Estimates, from a fitted model

# ML-estimated energy gap [electron-volts]; ML-estimated static permittivity; ML-estimated bulk modulus K [GPa]; ML-estimated Debye temperature [K]
Ge₇Se₇S₃: 1.95, 10.5, 20, 180
La₂InN₃: 1.75, 34.4, 110, 350
K4Ho2Si8Tc2O25: 3.03, 6.6, 78, 460
Rb0.92Li0.08GdW2O8: 4.46, 12.6, 100, 300
NaHgBiSe₃: 1.21, 35.2, 30, 150
FeLiSe₂: 0.64, 13.8, 33, 220
GePbSe₃: 1.56, 20.9, 29, 170
Mo₂SO₆: 2.45, 10.6, 35, 280
GaSbS₃: 2.13, 20.0, 26, 220
RbHgAsS₃: 2.32, 13.4, 20, 160
Sr₂V₁.₉Sc₀.₁O₇: 3.02, 9.9, 61, 380
Na3Al0.1B0.9S3: 3.41, 8.3, 24, 280
rhombohedral Si₀.₉In₀.₁Bi₂Te₄ (#166): 0.29, 266, 34, 150
CaBe₂Sb₂: 0.69, 16.5, 57, 320
AlInAg₂Se₄: 1.88, 9.1, 50, 190
orthorhombic K₀.₄₅Na₂.₅₅Sb (#25): 1.01, 13.1, 22, 250